Surrogate-model predictions

Within surrogate HSE06, an Y–Ag defect pair (Y_Hf–Ag_Hf) in o-HfO2 (Pca21) (remark: shallow levels aren't counted) is found to have an ε(+/2+) − Ev of 0.36 eV.

Within ML-estimated HSE06, a Li–Be defect pair (Li_i–Be_Si) in 4H-SiC (remark: shallow levels aren't counted) is found to have an Ec − ε(-/0) of 2.65 eV.

P on Si's site next to Pd on Si's site in diamond cubic Si (Fd-3m) was studied in ML-HSE06, where its association energy for neutral pair from neutral constituents (energy cost of separating the pair) equals 1.14 eV.

Within ML-predicted HSE06, interstitial Mn next to interstitial N in wurtzite AlN (P63mc) is found to have an association energy for Fermi level in the middle of the gap (energy cost of separating the pair) of 2.26 eV.

A Cu–vacancy defect pair (Cu_i–V_O) in theta-Al2O3 was studied in estimated HSE06, where its association energy for V_O•• + Cu_i•• → (V_O-Cu_i)•••• (energy cost of separating the pair) equals -1.42 eV.

Within ML-predicted HSE06, N on Ga's site next to P on N's site in wurtzite GaN (P63mc) (remark: shallow levels aren't counted) is found to have an ε(+/2+) − Ev of 0.83 eV.